Properties predicted by machine learning for real and hypothetical materials (not simulated directly)

ML-r2SCAN gives K3Nb3O6(LaO3)2 (P31m, #157) a static εr of 40. ML-r2SCAN gives ScFeAl (Amm2, #38) a free-carrier plasma frequency of 2.3 eV. ML-r2SCAN gives BReSi4(102) surface (P2_1/m, #11) a work function φ of 4.8 eV. ML-r²SCAN+D3 predicts that non-crystalline Ga12Sb14Se27Te47 (remark: a learned potential made the glass) has a ΔEf of -0.1 eV/atom. ML-r²SCAN+rVV10 predicts that Ac4Te3Se4 (C2/m) has an E_f of -2.0 eV/atom. ML-r²SCAN+rVV10 with HSE06 band edges predicts that NbFeSb(110) on La2Zr2O7(110) has a valence band step from La2Zr2O7 to NbFeSb of 3.3 eV. ML-r2SCAN predicts that ScAlB2O6 (P6_3/mmc, #194) has a static εr of 10. ML-r²SCAN+rVV10 gives CuInO2(11-20) on top of Mg2Si(110) (remark: this method failed a lab check) a work of separation of 1.8 J m-2. an ML model of a dielectric-dependent hybrid with spin–orbit coupling predicts that PbHf0.5Sn0.5O3/Ba0.5Pb0.5ZrO3 on NdScO3(001) (remark: this method failed a lab check) has a conduction band step from PbHf0.5Sn0.5O3 to Ba0.5Pb0.5ZrO3 of 0.7 eV. ML-r²SCAN+rVV10 predicts that amorphous Ga51Hf49 oxide (remark: a learned potential made the glass) has a ρ of 7.5 g/cm^3. ML-r²SCAN+rVV10 predicts that Ga(010) bonded to rock salt-type NaF(110) (remark: this method failed a lab check) has a work of separation of 0.5 J m-2. ML-r2SCAN gives K2Ga3SbO8 (Fmmm, #69) an average electron effective mass of 0.4 m_0. ML-DD-RSH-CAM predicts that a Li antisite on the P site in Li4BaAl2P4 (Immm, #71) (remark: further charges may be stable) has an ε(0/-) − Ev of 1.6 eV. ML-r²SCAN+rVV10 with HSE06 band edges gives Cl on the S site in Ga6Ge4AsSeS12 (C2/m, #12) (at the defect's most favorable μ limit) (remark: further charges may be stable) an energy of defect formation with the Fermi level at the gap centre of 0.7 eV. an ML model of a dielectric-dependent hybrid with spin–orbit coupling predicts that β-AlGaO3/β-Al0.75In0.5Ga0.75O3 on β-Al0.25Ga1.75O3(−201) (remark: this method failed a lab check) has a conduction band step from β-AlGaO3 to β-Al0.75In0.5Ga0.75O3 of -0.7 eV. an ML model of a dielectric-dependent hybrid with spin–orbit coupling gives PbZr0.25Hf0.75O3/PbTiO3 on SrTiO3(001) (remark: this method failed a lab check) a valence band step from PbTiO3 to PbZr0.25Hf0.75O3 of -0.2 eV. ML-r²SCAN+rVV10 predicts that amorphous Si69La17Ca14 oxide (remark: a learned potential made the glass) has an energy of formation of -3.2 eV/atom. ML-r2SCAN predicts that the (010) surface of Ni2Ge9 (P21/c) has a work function φ of 4.7 eV. ML-HSE06 gives Ca2Ac6O13(100) surface (C2/m, #12) (from the bulk band edges) a VBM depth below vacuum of 4.9 eV. ML-r²SCAN+rVV10 gives Pd2H9N4O4PS (P-1, #2) an E_f of -0.8 eV/atom. ML-r2SCAN gives the a-SiO2/a-HfO2 interface with Ba–Pb oxide interlayer (cation ratio 75:25) (remark: a learned potential made the glass; this method failed a lab check; the HfO2 is largely crystalline) a Vt shift of -1.32 V. ML-r2SCAN predicts that dilute-limit Al incorporation in indium (I4_1/amd, #141) has a solution energy relative to the elemental solute of 0.5 eV. ML-DD-r²SCANH predicts that Ce3YB12H48 (P-1, #2) has an estimated band gap Eg of 5.4 eV. ML-r2SCAN predicts that crystalline NbTaN2/a-HfO2, with 7 O/nm² at the interface (remark: a learned potential made the glass; this method failed a lab check) has a gate electrode EWF of 5.3 eV.